Machine-learning estimates, not calculations

Q: What does ML-estimated r²SCAN+rVV10 give for NiSi2(111) (Fm-3m)/Mg(10-10) (P63/mmc)?
A: The work of separation W_sep is 1.77 J/m².

Q: What does ML-estimated r²SCAN+rVV10 give for Pd3Sn(100) (Pm-3m)/ErAs(100) (Fm-3m)?
A: The work of separation W_sep is 2.82 J/m².

Task: estimate the ML-estimated r²SCAN+rVV10 result for ZrSiSe(001) (P4/nmm)/Rb3AuO(100) (Pm-3m) (remark: this method failed a lab check: work of separation).
Answer: work of separation W_sep 0.46 J/m²

Q: What does ML-estimated r²SCAN+rVV10 give for Fm-3m Ag(110) on Fd-3m Fe3O4(100)?
A: The work of separation W_sep is 1.27 J/m².

Task: estimate the ML-estimated r²SCAN+rVV10 result for K2S(111) (Fm-3m)/WSe2(0001) (P63/mmc).
Answer: work of separation W_sep 0.24 J/m²

Task: estimate the ML-estimated r²SCAN+rVV10 result for C(0001) (P63/mmc)/NiGe(001) (Pnma).
Answer: work of separation W_sep 0.39 J/m²

Q: What does ML-estimated r²SCAN+rVV10 give for ZrSi2(021) (Cmcm)/W2B(101) (I4/mcm)?
A: The work of separation W_sep is 4.04 J/m².

Q: What does ML-estimated r²SCAN+rVV10 give for ZnCr2O4(100) (Fd-3m)/CoCr2O4(100) (Fd-3m)?
A: The work of separation W_sep is 4.68 J/m².